These calculated values have been blurred a little, so none is exact

Q: What does approximate HSE06 give for F in interstitial configuration with charge -1 in ZrO2 (tetragonal) (remark: With this defect the whole of the smaller supercell can distort from the tetragonal structure, and fall in r2SCAN by 0.4 eV)?
A: The migration barrier (in all three dimensions) is 0.83 eV.

Task: estimate the approximate HSE06 result for boron substituting for nitrogen next to nitrogen substituting for boron in bulk hexagonal BN.
Answer: thermodynamic 0/-2 level above the valence band 2.8 eV

Task: estimate the approximate HSE06 result for the C_Al-V_Al pair in α-Al2O3.
Answer: position of the +3/+2 level above the VBM 0.53 eV

Q: What does approximate HSE06 give for the Sn_Si-Zn_Si complex in c-Si (remark: at or just beyond a band edge in HSE06)?
A: The transition level above valence band (+1/0) is 0.45 eV.

Q: What does approximate HSE06 give for a vacancy of O next to a vacancy of O in rutile GeO2?
A: The neutral complex dissociation energy is 1.46 eV.

Task: estimate the approximate HSE06 result for a Ga atom occupying a Ti site in rutile TiO2 (remark: sensitive to the host's soft mode).
Answer: CBM-referenced depth of ε(0/-1) 3.21 eV

Task: estimate the approximate r2SCAN result for interstitial He in hcp Co.
Answer: rate-limiting migration barrier (in all three dimensions) 0.12 eV

Q: What does approximate HSE06 give for Al on the Hf site paired with an extra, interstitial Li atom in monoclinic HfO2?
A: The fixed-charge binding energy for Al_Hf(-1) + Li_i(+1) → Al_Hf–Li_i(0) is 1.16 eV.

Task: estimate the approximate HSE06 result for the Ti_Si-O_i complex in 4H-SiC.
Answer: binding energy (positive if they attract) (Ti_Si(0) + O_i(0) → Ti_Si–O_i(0)) 1.45 eV

Task: estimate the approximate HSE06 result for migration of interstitial phosphorus in ZnTe (F-43m) (zinc-blende, charge +1).
Answer: hopping barrier for long-range diffusion (in all three dimensions) 1.07 eV

Task: estimate the approximate HSE06 result for a single C atom replacing N paired with P on the Si sublattice at nearest-neighbour distance in Si2N2O (Cmc21).
Answer: reaction energy gain for C_N(-1) + P_Si(-1) → C_N–P_Si(-2) -0.4 eV

Task: estimate the approximate HSE06 result for the nearest-neighbour pair of Ag at a site normally held by Zn and one H atom in an interstitial position in zinc-blende ZnS.
Answer: complex binding energy with E_F at mid-gap 1.57 eV

Task: estimate the approximate HSE06 result for O-site F with an adjacent O vacancy [+3] in In2O3 (Ia-3) (bixbyite) (remark: The guest and the vacancy have formal charges of one sign, so they may repel, and be kept together only by the definition).
Answer: migration barrier (in all three dimensions) 0.4 eV

Q: What does approximate HSE06 give for Li on the Ga sublattice and one S atom in place of a host O atom side by side in β-Ga2O3?
A: The energy gain upon Li_Ga(-2) + S_O(+2) → Li_Ga–S_O(0) is 2.18 eV.

Q: What does approximate HSE06 give for the Ge_Si substitutional defect next to the C-on-N substitution in beta-Si3N4 (P63/m) (remark: some electrons of C_N–Ge_Si(-3) may be the host's own)?
A: The charge transition level (-1/-3) below the conduction band minimum is 0.41 eV.

Q: What does approximate HSE06 give for a complex of substitutional Sc on the Hf sublattice and the O vacancy in HfZrO4 (Pc) (an ordered alloy)?
A: The complex binding energy, Sc_Hf(-1) + v_O(+2) → Sc_Hf–v_O(+1) is 1.14 eV.

Task: estimate the approximate HSE06 result for substitutional sulfur on the oxygen sublattice next to a Zr_Si substitution in low quartz (SiO2) (remark: S_O–Zr_Si(+3) may not be converged; the host may rearrange around S_O–Zr_Si(+2)).
Answer: energy of the +3/+2 transition below the conduction band bottom 7.83 eV

Q: What does approximate HSE06 give for interstitial Si in charge state 0 in BeO (wurtzite) (remark: The test that the top is a first-order saddle didn't settle)?
A: The migration enthalpy (within the (0 0 1) plane) is 0.91 eV.

Task: estimate the approximate HSE06 result for a nearest-neighbor pair of a Zn atom occupying an Al site and Li at an Al site in wurtzite AlN.
Answer: complex binding energy with E_F at the conduction band's bottom -1.12 eV

Task: estimate the approximate HSE06 result for the nearest-neighbour configuration of a vacancy left by a missing Ga atom and Fe on the Ga sublattice in wurtzite GaN.
Answer: pair binding energy for a Fermi level at mid-gap -0.25 eV

Q: What does approximate HSE06 give for rhenium on the tungsten site in 2H-WS2 (remark: the donor level of Re_W is probably too deep)?
A: The position of the +1/0 level above the VBM is 0.82 eV.

Task: estimate the approximate HSE06 result for Be on the B site next to a H atom at an interstitial site in cubic BAs (F-43m).
Answer: binding energy at E_F = the valence band's top 1.34 eV

Task: estimate the approximate HSE06 result for substitutional As on the Ga sublattice next to Si on the Ga site in zinc-blende GaAs.
Answer: binding energy (attraction positive) for As_Ga(0) + Si_Ga(+1) → As_Ga–Si_Ga(+1) -0.19 eV

Q: What does approximate HSE06 give for the Mg_Sc-Mg_Sc complex in cubic Sc2O3?
A: The energy of the 0/-2 transition above the valence band top is 1.36 eV.

Q: What does approximate HSE06 give for the first-neighbour pair formed by a vacancy on the In sublattice and a single Se atom replacing P in ZB InP (remark: Se_P–v_In can rearrange into a lower defect)?
A: The location of ε(-1/-2) above the valence band edge is 1.12 eV.

Task: estimate the approximate HSE06 result for a complex of fluorine substituting for oxygen and a missing oxygen atom in rhombohedral perovskite LaAlO3.
Answer: position of the +3/+2 level above the VBM 2.98 eV

Q: What does approximate HSE06 give for Ge on C's site next to P on C's site in diamond?
A: The thermodynamic +1/0 level above the valence band is 3.76 eV.

Q: What does approximate HSE06 give for a complex of C on the Ge sublattice and the O interstitial at nearest-neighbour separation in diamond-cubic Ge (Fd-3m)?
A: The pair binding energy at total charge 0 is 0.72 eV.

Q: What does approximate HSE06 give for the O_F-Y_Ca complex in fluorite CaF2?
A: The transition level below conduction band (+1/0) is 6.84 eV.

Q: What does approximate r2SCAN give for the Li interstitial, q = +1 in ZnO (wurtzite)?
A: The energy barrier for diffusion (excluding formation) (along [0 0 1]) is 0.35 eV.

Task: estimate the approximate HSE06 result for a vacancy on the tin site beside a vacancy on the oxygen site in rutile SnO2 (remark: the host may rearrange around v_O–v_Sn(+1); v_O–v_Sn can rearrange into a lower defect; the host may rearrange around v_Sn(-1); v_Sn can rearrange into a lower defect).
Answer: reaction energy gain for v_O(+2) + v_Sn(-1) → v_O–v_Sn(+1) 3.09 eV

Task: estimate the approximate HSE06 result for the 1NN complex of one Zn atom in place of a host Cu atom with the H_i defect in Cu2O (Pn-3m).
Answer: 0/-1 charge-state transition energy above the VBM 1.92 eV